Learned estimates of DFT results for real and hypothetical materials.

ML-r2SCAN meta-GGA run on W3Ru3V2 [Pmmm] finished: estimated energy gap = 0.0 eV
ML-r2SCAN meta-GGA run on Hf4N(11-26) [R-3] finished: electron work function = 3.7 eV
ML-r²SCAN+rVV10 with HSE06 band edges run on Rh(001)/corundum-type Al2O3(0001) finished: n-type Schottky barrier = 5.4 eV
ML-r2SCAN meta-GGA run on Ca29La3Ni14Sc21Zn7 [Pmm2] finished: shear modulus of elasticity = 19 GPa
ML-r2SCAN meta-GGA run on amorphous SiO2/HfO2 with a mixed-oxide dipole layer (75% Ta, 25% Sc) (remark: a learned potential made the glass; this method failed a lab check; the HfO2 is largely crystalline) finished: change in threshold voltage = -0.12 V
ML-r2SCAN meta-GGA run on amorphous ZrO2–crystalline ReSc interface, with 7 O/nm² at the interface (remark: a learned potential made the glass; this method failed a lab check) finished: eWF = 3.5 eV
ML-r²SCAN+rVV10 run on AsCrFMn [P2/m] finished: plasma frequency = 2.2 eV
ML-HSE06 hybrid DFT run on O7SnV2 [P-1] finished: ε_inf = 3.6
ML-HSE06 hybrid DFT run on Mg5Nb4O15 [P1] finished: estimated energy gap = 4.7 eV
ML-HSE06, on the structure from r²SCAN run on Sb2Zr2O7 [Fd-3m] finished: electronic contribution to the relative permittivity at the HSE06 level = 5.9
ML-r2SCAN meta-GGA run on O6PbTi2 [C2/m], neutral missing Ti atom, Ti-rich chemical potentials finished: E_f = 13.4 eV
ML-r2SCAN meta-GGA run on Be14HTe28W14 [P-6] finished: estimated energy gap = 0.6 eV
ML-r²SCAN with HSE06 band edges run on CsF6InPb [Imma], missing In atom, at the chemical potential limit most favorable to the defect (remark: further charges may be stable) finished: defect formation energy with EF halfway between the VBM and CBM = 0.9 eV
ML-r2SCAN meta-GGA run on AgNi4Pd7SrZn2 [Pmmm] finished: plasma frequency = 3.8 eV
ML-r2SCAN meta-GGA run on Li2N5Ti2V [P4mm], temperature: 300 finished: lattice contribution to the thermal conductivity at 300 K (directional average, single isotope per element, r2SCAN + BTE) = 11 W m-1 K-1
ML-r²SCAN+rVV10 run on bilayer AuRbCl4 (remark: this method failed a lab check) finished: energy per unit area required to separate the layers = 0.22 J/m2